ML-r2SCAN predicts that orthorhombic Nb2Ba3Li6O11 (space group No. 51) has an average electron effective mass of 1.7 mₑ.

ML-r²SCAN+rVV10 gives monoclinic Ho5C2Br9 (space group No. 14) an average electron effective mass of 6 mₑ.

ML-r2SCAN gives KLiAl2Cd2F12 (space group P-1) an average electron effective mass of 0.6 mₑ.

ML-r²SCAN+rVV10 gives trigonal KCsAsH (space group No. 156) an average electron effective mass of 0.3 mₑ.

ML-r2SCAN gives tetragonal ZnNaP (space group No. 129) an average electron effective mass of 0.3 mₑ.

ML-r²SCAN+U predicts that BaNiO3 (space group P63/mmc) has an average electron effective mass of 2.0 mₑ.

ML-r2SCAN predicts that monoclinic Nb3TaLa2Ac2O16 (space group No. 15) has an average electron effective mass of 5 mₑ.

ML-r²SCAN+rVV10 gives orthorhombic GaTeBr (space group No. 31) an average electron effective mass of 0.5 mₑ.